These calculated values have been blurred a little, so none is exact.

Applied to the β-(Al0.125Ga0.875)2O3/β-(Al0.625Ga0.375)2O3 heterojunction, coherently strained to (001)-oriented β-Al0.5Ga1.5O3, approximate dielectric-dependent hybrid with spin–orbit coupling gives the electron barrier from the first layer into the second as 1.1 eV.
Evaluating the segregation energy from the bulk for Sb substituting for Si in plane 2 (site 1, 4 Si neighbors) at the a-Co0.50Si0.50/Si interface, sample 4 with approximate HSE06 with spin–orbit coupling gives -0.8 eV.
For the work of separation of Al(001)/ZrSi(210) (FeB type), approximate r²SCAN+rVV10 yields 2.50 J/m².
Method: approximate r²SCAN+rVV10 with HSE06 band edges; property: valence offset (film less substrate); structure: the Pnma Sb2S3(100)/Immm RbO(011) interface; value: about -1.2 eV.
Note on the Y-Zn pair (YAl–ZnAl) in corundum (Al2O3): binding energy (positive if they attract) (between neutral defects) with approximate HSE06 is 0.8 eV.
Approximate r²SCAN (VASP, relaxed, force limit: 0.01, spin orbit: False) puts the segregation energy from the bulk for Sn for Si in plane 2 (site 4, with 2 Ti and 4 Si as neighbours) at a contact of amorphous Ti0.50Si0.50 on Si, sample 9 at -0.8 eV.
Method: approximate r2SCAN; property: transition level above valence band (-1/-2); structure: N vacancy in wurtzite AlN (P63mc); value: about 4.10 eV.
[approximate HSE06] The transition level above valence band (+2/0) for the F-H pair (F_O–H_i) in cubic Sc2O3 (Ia-3) is 3.40 eV.
Note on a Pt3Pb/SiGe(001) Schottky junction (remark: this method failed its lab check): hole barrier with approximate r²SCAN with HSE06 band edges is about 0.24 eV.
For an oxygen–zirconium divacancy (VO–VZr) in monoclinic ZrO2 (remark: the host may rearrange around v_O–v_Zr(0)), the transition level below conduction band (0/-2) expected from approximate HSE06 is 3.11 eV.
Approximate PBE0 puts the transition level above valence band (-2/-3) for the Sc-vacancy pair (ScHf–VO) in monoclinic ordered Hf0.5Zr0.5O2 (Pc, chemically ordered alloy) at 5.6 eV.
The approximate r²SCAN+rVV10 with HSE06 band edges number for the electron barrier from the lower sheet into the upper of MgI2 on CaFI is -0.5 eV.
Note that the approximate r2SCAN segregation energy per defect for the Ru (10-14) grain boundary (structure 2) with C at interstitial site 2 is about -1.4 eV.
The table lists the approximate r²SCAN with hybrid band edges hole barrier for a-Si0.8Ge0.2O1.71N0.19 deposited on 4H-SiC (remark: a learned potential made the glass) as about 2.25 eV.
Property: electron barrier from the lower sheet into the upper; system: a HfS2/ZrS2 van der Waals heterostructure; approximate r²SCAN+rVV10 with HSE06 band edges value: 0.40 eV.
Checked the approximate r2SCAN migration barrier (in all three dimensions) for interstitial He diffusion in Ag and got 0.6 eV.
Evaluating the top of the highest hop in which the guest moves for N migration by the vacancy mechanism in WS2 (P63/mmc, bulk 2H, on S's site, paired with a vacancy of S, charge +1) with approximate r2SCAN gives 3.65 eV.
The approximate r2SCAN functional places the upper bound on the migration barrier (in all three dimensions) for the Si–vacancy pair moving on the Hf sublattice in monoclinic HfO2 (q=-4) at about 5.01 eV.
